Estimates for ideal, clean interfaces

We ran estimated r2SCAN+rVV10 on AgAlTe2(101) [I-42d] on CrSi2(10-10) [P6_222] and found that its work per unit area to separate the interface into two free surfaces is 1.47 J/m2.
We ran estimated r2SCAN+rVV10 on Pm-3m ThTe(110) on Cmcm NbB(001) and found that its work per unit area to separate the interface into two free surfaces is 2.65 J/m2.
We ran estimated r2SCAN+rVV10 on Ta2B(001) [I4/mcm] on VNi3(001) [I4/mmm] and found that its work per unit area to separate the interface into two free surfaces is 6.13 J/m2.
We ran estimated r2SCAN+rVV10 on MnIr(112) [P4/mmm] on LaRh2(100) [Fd-3m] and found that its work per unit area to separate the interface into two free surfaces is 3.76 J/m2.
When Sc3InN(100) [Pm-3m] on VNi3(101) [I4/mmm] is calculated with estimated r2SCAN+rVV10, the work per unit area to separate the interface into two free surfaces is 4.07 J/m2.
When MgB2(10-11) [P6/mmm] on Ir2P(110) [Fm-3m] is calculated with estimated r2SCAN+rVV10, the work per unit area to separate the interface into two free surfaces is 3.23 J/m2.
When Ta(100) [Im-3m] on SrSe(100) [Fm-3m] is calculated with estimated r2SCAN+rVV10 (remark: this method failed a lab check: work of separation), the work per unit area to separate the interface into two free surfaces is 0.98 J/m2.
When the Zr(0001)/rock salt-structured CaO(110) interface is calculated with estimated r2SCAN+rVV10 (remark: this method failed a lab check: a work of adhesion's change between two substrates), the reversible work per unit area to separate the interface into two free surfaces is 2.18 J/m2.
We ran estimated r2SCAN+rVV10 on NiAl(110) [Pm-3m] on Nb6C5(110) [C2/m] and found that its work per unit area to separate the interface into two free surfaces is 3.08 J/m2.
We ran estimated r2SCAN+rVV10 on TaB(010) [Cmcm] on W(100) [Im-3m] and found that its work per unit area to separate the interface into two free surfaces is 8.7 J/m2.
When Cmcm Zr3AlN(021) on P42/mnm MgH2(110) is calculated with estimated r2SCAN+rVV10 (remark: this method failed a lab check: work of separation), the work per unit area to separate the interface into two free surfaces is 2.2 J/m2.
When In(110) [I4/mmm] on InBr(010) [Cmcm] is calculated with estimated r2SCAN+rVV10 (remark: this method failed a lab check: work of separation), the work per unit area to separate the interface into two free surfaces is 0.44 J/m2.
We ran estimated r2SCAN+rVV10 on Sr(111) on LiGaO2(100) (β-NaFeO2 structure) (remark: this method failed a lab check: a work of adhesion's change between two substrates) and found that its reversible work per unit area to separate the interface into two free surfaces is 2.27 J/m2.
We ran estimated r2SCAN+rVV10 on TaSe3(10-1) [P2_1/m] on TaVO5(010) [Pnma] (remark: this method failed a lab check: work of separation) and found that its work per unit area to separate the interface into two free surfaces is 0.21 J/m2.
When Pnma GdGaO3(110) on R-3 ZnPtF6(01-12) is calculated with estimated r2SCAN+rVV10, the work per unit area to separate the interface into two free surfaces is 1.41 J/m2.
We ran estimated r2SCAN+rVV10 on R-3c LaCuO3(10-14) on P-4m2 InGaP2(112) [zincblende (110)] (remark: this method failed a lab check: work of separation) and found that its work per unit area to separate the interface into two free surfaces is 2.53 J/m2.